| Compound | Space group | System | Method | Remark | Result |
|---|---|---|---|---|---|
| Sr14Li7NbSi21C6 | Cm | (10-1) surface | ML-r2SCAN+rVV10 | - | electron work function 2.93 eV |
| Sr₂PrPO₆ | P2₁/c | strontium-on-praseodymium antisite | ML-r2SCAN with HSE06 band edges | further charges may be stable; 4f levels left out | (0/1-) defect level above the top of the valence band 1.03 eV |
| AlV₄Se₈ (110) surface | F4̄3m | - | ML-RPBE | - | DFT-RPBE adsorption energy E_ads of H 0.30 eV |
| ordered HgGeSe₀.₅S₁.₅ | C2 | - | ML-r2SCAN+rVV10 | - | direction-averaged phonon thermal conductivity of the isotopically pure crystal at 300 K from the Boltzmann transport equation with r2SCAN 0.54 W m⁻¹ K⁻¹ |
| K₂MnZr₂S₆ | C2/m | - | ML-r2SCAN+rVV10 | - | formation energy from the elements -1.69 eV atom⁻¹ |
| cesium hexachlorotitanate(III) | C2/c | (110) slab | ML-r2SCAN+U+rVV10 | - | E_vac − E_VBM 4.21 eV |
| AgS3 | I4/mmm | - | ML-r²SCAN | - | ω_p 3.95 eV |
| WMo₂N | P2₁/m | - | ML-r²SCAN | - | predicted band gap E_g 0.00 eV |
| Ta(110) on SnO2(101) (rutile structure) | - | - | ML-r2SCAN+rVV10 with HSE06 band edges | - | n-type Schottky barrier -0.31 eV |
| ZnSiN2 | R-3m | O on N's site | an ML model of the study of a defect (r2SCAN, against HSE06's band edges) | further charges may be stable | ΔH_f of the defect at E_F = E_VBM + E_g/2 in its most favorable growth limit 0.66 eV |
| amorphous 72SiO₂–28ZrO₂ (mol%) | - | - | ML-r2SCAN with HSE06's shift | a learned potential made the glass; this method failed a lab check | predicted band gap energy by the Tauc method 5.91 eV |
| Hf3ZrFeSi4 | P6222 | (11-22) surface | ML-GGA-PBEsol | - | E_surf 2.22 J/m² |